Estimated by a model fitted to DFT

Pnma TlF3(101) on top of Fd-3m Si(111); surrogate r2SCAN+rVV10; interface separation energy 3.63 J m-2
I4/mcm Ta2Ni(211) on I4/mmm HfH2(101); surrogate r2SCAN+rVV10; interface separation energy 3.56 J m-2
P213 ZrOS(110) on Fm-3m HgF2(110); surrogate r2SCAN+rVV10; interface separation energy 2.11 J m-2
Pm-3m TbMg(111) on top of P63/mmc Be(0001); surrogate r2SCAN+rVV10; interface separation energy 2.28 J m-2
R3m NiS(02-21) on Pnma PdGe(111); surrogate r2SCAN+rVV10; interface separation energy 1.63 J m-2
I4/mmm TaNi2(110) on top of Cmcm YGe(001); surrogate r2SCAN+rVV10; interface separation energy 2.79 J m-2
Pm-3m Po(100) on top of Pm-3m NbIr3(100); surrogate r2SCAN+rVV10; interface separation energy 2.63 J m-2
P63/mmc VP(10-10) on top of Im-3m Li(100); surrogate r2SCAN+rVV10; interface separation energy 1.98 J m-2
film of Ca(001) on CoSi2(111) (fluorite structure); surrogate r2SCAN+rVV10 (remark: this method has passed no lab check, and failed one on pairs that react); work of interfacial separation per unit area 2.57 J m-2
P-3m1 Ag2F(10-10) on Fdd2 Sr3P4(100); surrogate r2SCAN+rVV10 (remark: this method failed a lab check: work of separation); interface separation energy 2.08 J m-2
P21/c MoO2(10-1) on top of R-3 ZnGeO3(0001); surrogate r2SCAN+rVV10 (remark: this method failed a lab check: work of separation); interface separation energy 0.61 J m-2
Pm-3m HoTl(111) on top of F-43m InSb(111)A; surrogate r2SCAN+rVV10 (remark: this method failed a lab check: work of separation); interface separation energy 1.78 J m-2
film of La(111) on Al-ended LiAlO2(101) (γ-LiAlO2 structure); surrogate r2SCAN+rVV10 (remark: this method failed a lab check: a work of adhesion's change between two substrates); work of interfacial separation per unit area 2.17 J m-2
film of Sc(0001) on Si-ended Ti3SiC2(0001) (312 MAX structure); surrogate r2SCAN+rVV10 (remark: this method has passed no lab check, and failed one on pairs that react); work of interfacial separation per unit area 4.15 J m-2
Fm-3m ScB12(110) on P42/nmc HgI2(001); surrogate r2SCAN+rVV10 (remark: this method failed a lab check: work of separation); interface separation energy 1.06 J m-2
P63/mmc NbSe2(0001) on P-4m2 CdZnTe2(100) [zincblende (110)]; surrogate r2SCAN+rVV10 (remark: this method failed a lab check: work of separation); interface separation energy 0.27 J m-2
I-42m Ag2BaGeS4(110) on Pnma SnSe(100); surrogate r2SCAN+rVV10; interface separation energy 0.67 J m-2
Fm-3m InTe(110) on top of I4/mmm TiH2(101); surrogate r2SCAN+rVV10; interface separation energy 1 J m-2
P63/mmc Mo2GaC(0001) on top of I-42d SiO2(001); surrogate r2SCAN+rVV10 (remark: this method failed a lab check: work of separation); interface separation energy 2.55 J m-2
I4/mmm Pa(110) on P63/mmc Os(10-11); surrogate r2SCAN+rVV10; interface separation energy 5.84 J m-2
Pnma Cr3C(001) on top of P-6m2 MoC(10-11); surrogate r2SCAN+rVV10; interface separation energy 5.35 J m-2
P6/mmm YCo5(0001) on top of R-3m SnSb2Te4(0001); surrogate r2SCAN+rVV10 (remark: this method failed a lab check: work of separation); interface separation energy 1.58 J m-2
P6/mmm LaZn5(11-21) on top of P63/mmc Co(10-11); surrogate r2SCAN+rVV10; interface separation energy 3.27 J m-2
Cmcm CaAg(010) on top of P-3m1 Mg3Sb2(10-11); surrogate r2SCAN+rVV10 (remark: this method failed a lab check: work of separation); interface separation energy 1.1 J m-2